A fitted model's guesses for possibly hypothetical materials (not calculations):

At the ML model of a dielectric-dependent hybrid + SOC level, LaAl0.75Sc0.25O3/AgTa0.5Nb0.5O3 on NdGaO3(001) (remark: this method failed a lab check) shows a VBO (LaAl0.75Sc0.25O3 relative to AgTa0.5Nb0.5O3) of -0.91 eV.

At the ML model of a dielectric-dependent hybrid + SOC level, La0.5Y0.5Al0.25Sc0.75O3/silver tantalate on SrSnO3(001) (remark: this method failed a lab check) shows a VBO (La0.5Y0.5Al0.25Sc0.75O3 relative to AgTaO3) of -0.64 eV.

At the ML model of a dielectric-dependent hybrid + SOC level, potassium tantalate/K0.5Ag0.5NbO3 on LaAl0.75Ga0.25O3(001) (remark: this method failed a lab check) shows a VBO (KTaO3 relative to K0.5Ag0.5NbO3) of -0.92 eV.

According to an ML model of a dielectric-dependent hybrid + SOC, YLuO3/Ba0.5Sr0.5TiO3 on YLuO3(001) (remark: this method failed a lab check) has a VBO (YLuO3 relative to Ba0.5Sr0.5TiO3) of -0.02 eV.

At the ML model of a dielectric-dependent hybrid + SOC level, β-AlIn0.5Ga0.5O3/β-Al1.5Ga0.5O3 on β-Al1.25In0.5Ga0.25O3(−201) (remark: this method failed a lab check) shows a VBO (β-AlIn0.5Ga0.5O3 relative to β-Al1.5Ga0.5O3) of 0.56 eV.

According to an ML model of a dielectric-dependent hybrid + SOC, LaIn0.25Lu0.75O3/Ba0.5Sr0.5TiO3 on SrTiO3(001) (remark: this method failed a lab check) has a VBO (LaIn0.25Lu0.75O3 relative to Ba0.5Sr0.5TiO3) of 0.21 eV.

According to an ML model of a dielectric-dependent hybrid + SOC, β-Al0.25Ga1.75O3/β-Ga2O3 on β-Al0.75In0.25GaO3(010) (remark: this method failed a lab check) has a VBO (β-Al0.25Ga1.75O3 relative to β-Ga2O3) of 0.03 eV.

According to an ML model of a dielectric-dependent hybrid + SOC, Ba0.5Sr0.5ZrO3/potassium niobate on NdScO3(001) (remark: this method failed a lab check) has a VBO (Ba0.5Sr0.5ZrO3 relative to KNbO3) of -0.48 eV.

According to an ML model of a dielectric-dependent hybrid + SOC, barium germanate/LaAl0.75In0.25O3 on YScO3(001) (remark: this method failed a lab check) has a VBO (BaGeO3 relative to LaAl0.75In0.25O3) of 0.11 eV.

According to an ML model of a dielectric-dependent hybrid + SOC, Ba0.5Pb0.5TiO3/lead metastannate on Ba0.5Pb0.5Zr0.5Sn0.5O3(001) (remark: this method failed a lab check) has a VBO (Ba0.5Pb0.5TiO3 relative to PbSnO3) of 0.23 eV.

At the ML model of a dielectric-dependent hybrid + SOC level, LaScO3/CaHf0.25Ti0.75O3 on PbSnO3(001) (remark: this method failed a lab check) shows a VBO (LaScO3 relative to CaHf0.25Ti0.75O3) of -0.07 eV.

At the ML model of a dielectric-dependent hybrid + SOC level, PbTiO3/Ba0.5Pb0.5Sn0.25Ti0.75O3 on KNbO3(001) (remark: this method failed a lab check) shows a VBO (PbTiO3 relative to Ba0.5Pb0.5Sn0.25Ti0.75O3) of 0.52 eV.

According to an ML model of a dielectric-dependent hybrid + SOC, SrZr0.75Sn0.25O3/PbHfO3 on BiScO3(001) (remark: this method failed a lab check) has a VBO (SrZr0.75Sn0.25O3 relative to PbHfO3) of -1.38 eV.

According to an ML model of a dielectric-dependent hybrid + SOC, sodium tantalate/BaHf0.25Ti0.75O3 on BaZr0.75Sn0.25O3(001) (remark: this method failed a lab check) has a VBO (NaTaO3 relative to BaHf0.25Ti0.75O3) of -0.01 eV.

At the ML model of a dielectric-dependent hybrid + SOC level, barium stannate/calcium zirconate on Ba0.5Pb0.5TiO3(001) (remark: this method failed a lab check) shows a VBO (BaSnO3 relative to CaZrO3) of -0.31 eV.

According to an ML model of a dielectric-dependent hybrid + SOC, β-Al0.5In0.5GaO3/β-Al1.5In0.5O3 on β-Al1.25Ga0.75O3(−201) (remark: this method failed a lab check) has a VBO (β-Al0.5In0.5GaO3 relative to β-Al1.5In0.5O3) of 0.48 eV.